Machine-learning estimates, not calculations

formula; theory; remark; ideal work of separation [J m-2]
I-42d AgGaSe2(101) on Pnnm OsSb2(010); estimated r²SCAN+rVV10; -; 0.7
film of F-43m HfPdSn(110) on Pnma GdScO3(100); estimated r²SCAN+rVV10; -; 1.8
film of P3121 AlPO4(0001) on P3121 Se(10-10); estimated r²SCAN+rVV10; -; 0.5
film of P-62m Pt2Ge(10-10) on P63/mmc Ru(10-10); estimated r²SCAN+rVV10; -; 4.2
film of Pm-3m SrTiO3(100) on P-43m Cu3VSe4(100); estimated r²SCAN+rVV10; -; 1
P-3m1 SiTe2(01-11) on P6/mmm HfB2(10-11); estimated r²SCAN+rVV10; -; 1.9
film of Pm-3m YB6(111) on P63/mmc Pt2Si3(0001); estimated r²SCAN+rVV10; -; 2.1
film of I4/m Hf5Te4(100) on Fm-3m Au(111); estimated r²SCAN+rVV10; -; 1.5
Ag(111) on AlN(10−10) (wurtzite structure); estimated r²SCAN+rVV10; this method failed its lab check; 1.5
film of R32 Ni3S2(10-11) on Cmce BaB2Se6(001); estimated r²SCAN+rVV10; this method failed a lab check: work of separation; 0.4
Fm-3m Co(100) on P-6m2 TaN(11-20); estimated r²SCAN+rVV10; -; 4
Im-3m W(111) on Pm-3m SrTiO3(110); estimated r²SCAN+rVV10; this method failed a lab check: work of separation; 2.1